Estimated by a model fitted to DFT

{"compound": "film of cubic MgCu2(100) on W(100) [Pm-3n]", "method": "surrogate r2SCAN+rVV10", "work of separation [J/m²]": 4.4}
{"compound": "P21/m TaSe3(10-1) on Im-3m Fe(110)", "method": "surrogate r2SCAN+rVV10", "work of separation [J/m²]": 1.6}
{"compound": "film of cubic Ta(110) on orthorhombic Sr2SnS4(010)", "method": "surrogate r2SCAN+rVV10", "remark": "this method failed a lab check: work of separation", "work of separation [J/m²]": 1.9}
{"compound": "film of orthorhombic BaAg2(011) on tetragonal TaO2(101)", "method": "surrogate r2SCAN+rVV10", "work of separation [J/m²]": 1}
{"compound": "film of orthorhombic Ag2SeO4(011) on cubic MgRh2O4(110)", "method": "surrogate r2SCAN+rVV10", "work of separation [J/m²]": 1.7}
{"compound": "film of orthorhombic CrB4(001) on rhombohedral SrSn2As2(0001)", "method": "surrogate r2SCAN+rVV10", "work of separation [J/m²]": 1.2}
{"compound": "R-3m Y2C(0001) on F-43m SiC(111)B", "method": "surrogate r2SCAN+rVV10", "remark": "this method failed a lab check: work of separation", "work of separation [J/m²]": 4.2}
{"compound": "film of hexagonal Er(0001) on tetragonal MoSi2(110)", "method": "surrogate r2SCAN+rVV10", "work of separation [J/m²]": 3.6}
{"compound": "P63/mmc Nd(0001) on Pm-3m NiAl(111)", "method": "surrogate r2SCAN+rVV10", "work of separation [J/m²]": 3.2}
{"compound": "film of cubic Pb(100) on orthorhombic W2C(111)", "method": "surrogate r2SCAN+rVV10", "work of separation [J/m²]": 2.3}
{"compound": "film of cubic LiZnP(110) on orthorhombic PtO2(100)", "method": "surrogate r2SCAN+rVV10", "work of separation [J/m²]": 2.3}
{"compound": "Ta2C(01−12) with a Mg(0001) overlayer", "method": "surrogate r2SCAN+rVV10", "remark": "this method has passed no lab check, and failed one on pairs that react", "work of separation [J/m²]": 2.6}
{"compound": "film of orthorhombic Y3Ge5(011) on cubic CoAl(100)", "method": "surrogate r2SCAN+rVV10", "work of separation [J/m²]": 4.5}
{"compound": "film of cubic NdHg(110) on tetragonal CuGaS2(101)", "method": "surrogate r2SCAN+rVV10", "remark": "this method failed a lab check: work of separation", "work of separation [J/m²]": 1.9}
{"compound": "film of rhombohedral CrCl3(0001) on 4H SiC(0001)A", "method": "surrogate r2SCAN+rVV10", "work of separation [J/m²]": 0.5}
{"compound": "film of cubic LaMg3(110) on tetragonal AlInAs2(100) [zincblende (110)]", "method": "surrogate r2SCAN+rVV10", "remark": "this method failed a lab check: work of separation", "work of separation [J/m²]": 1.6}